Estimated by a model fitted to DFT

With surrogate HSE06, we obtain for a nearest-neighbor pair of Nb on the Ti site and Mg in place of one Ti atom in anatase TiO2 a binding energy (positive if they attract) (Mg_Ti(+1) + Nb_Ti(+1) → Mg_Ti–Nb_Ti(+2)) of 0.05 eV.
Calculations on Zn on Al's site next to interstitial C in wurtzite AlN with ML-HSE06 yield a stabilization energy of the pair in Zn_Al(-1) + C_i(+4) → Zn_Al–C_i(+3) of 3.31 eV.
Calculations on a nearest-neighbor pair of an iron atom at an interstitial site and a missing oxygen atom in HfO2 in Pca21 with surrogate HSE06 yield an equilibrium binding energy at the host's own trapped hole's level of -1.32 eV.
With surrogate HSE06, we obtain for the 1NN complex of the Be_i defect with Ag at a site normally held by Si in silicon a binding energy at E_F = the valence band's top of 0.66 eV.
With surrogate DFT-HSE06, we obtain for interstitial H next to interstitial vanadium (V, which isn't a vacancy) in β-Si3N4 in P63/m a binding energy (positive if they attract) (H_i(-1) + vanadium_i(+1) → H_i–vanadium_i(0)) of 1.94 eV.
Calculations on the 1NN complex of Si on the C sublattice with substitutional Zn on the C site in 4H-SiC in P63mc with ML-predicted HSE06 yield an energy lowering upon pairing, Si_C(0) + Zn_C(-1) → Si_C–Zn_C(-1) of 0.34 eV.
Calculations on substitutional B on the Mo site next to interstitial N in 2H-MoS2 with ML-HSE06 yield a complex binding energy for total charge 0 of 1.76 eV.
Calculations on an Al atom occupying a Mg site paired with Sn on the Mg site in rock-salt MgO with ML-predicted HSE06 yield an energy gain upon Al_Mg(+1) + Sn_Mg(0) → Al_Mg–Sn_Mg(+1) of 0.15 eV.
With estimated HSE06, we obtain for the 1NN complex of substitutional Cd on the Be site with one Cl atom in place of a host O atom in wurtzite BeO in P63mc a binding energy for Cd_Be(0) + Cl_O(+1) → Cd_Be–Cl_O(+1) of 0.47 eV.
Calculations on the Ag_Sr-Zr_Sr complex in tetragonal SrTiO3 with estimated HSE06 yield a binding energy of the 0 complex of 0.06 eV.
Calculations on copper replacing a gallium atom paired with a Se_P substitution in zinc-blende GaP with surrogate HSE06 yield a binding energy evaluated at the valence band's top of 0.5 eV.
With ML-predicted HSE06, we obtain for a nearest-neighbor pair of an extra, interstitial hydrogen atom and fluorine in place of one sulfur atom in zinc-blende ZnS a neutral binding energy of 3.1 eV.